1. Sc6TiGa4Pt8 (P4/mmm): ML-r2SCAN bulk modulus 149 GPa
2. MnPt3Al (C2/c), Pt migration by the interstitial mechanism, path: the easiest: ML-r²SCAN on a learned potential's paths activation energy for migration 0.61 eV
3. In0.4375Ga0.5625Sb/AlAs on GaP(001): ML-HSE06 + SOC (remark: this method failed a lab check) valence-band offset (In0.4375Ga0.5625Sb minus AlAs) 1.92 eV
4. non-crystalline Ta2O5–Bi2O3–ZrO2 (43.9 mol% Ta2O5, 31.6 mol% Bi2O3, 24.6 mol% ZrO2): ML-r²SCAN+rVV10 (remark: a learned potential made the glass) mass density (ρ) 7.91 g/cm^3
5. Gd3AlIn2O9 (P-3m1): ML-r²SCAN+U (remark: without LO-TO splitting) ω_max(Γ) 739 cm^-1
6. Pd (111)/1L WSSe (Se side down): ML-r²SCAN+rVV10 unrelaxed work of adhesion 1.16 J/m2
7. LaCo2Al(20-21) surface (P63/mmc): ML-r2SCAN work function 3.38 eV
8. non-crystalline La0.84Zr0.16O0.35N0.82: ML-r²SCAN with HSE06's shift (remark: a learned potential made the glass; this method failed a lab check) predicted optical gap E_opt from Tauc extrapolation 2.56 eV
9. Sb2S3 (C2/m), P on S's site, in the growth that favours it most: ML-r²SCAN+rVV10 with HSE06 band edges (remark: further charges may be stable) defect formation energy with E_F halfway between the VBM and CBM 0.90 eV
10. Pt3Ir on HfSiO4, with 7 interfacial O atoms per nm²: ML-r2SCAN (remark: a learned potential made the glass; this method failed a lab check) effective work function (EWF) 6.49 eV
11. CuZn (110) on a Mg-terminated KMgF3 (001) substrate: ML-r²SCAN+rVV10 (remark: this method failed a lab check) ideal work of separation 0.43 J/m2
12. Ga8SnO14 (P213): ML-r2SCAN ΔH_f -1.99 eV per atom
13. Cs3Tl6AuCl16 (C2/c): ML-r²SCAN+rVV10 hole mass 5.3 m₀
14. SnV2O5 (P-1): ML-r²SCAN+U ΔH_f -2.28 eV per atom
15. CuPu2(111) surface (P4/mmm): ML-r2SCAN surface formation energy 1.13 J/m2
16. Pd(111) on OsB2(110) (ruthenium diboride structure): ML-r²SCAN+rVV10 (remark: this method failed a lab check) ideal work of separation 4.07 J/m2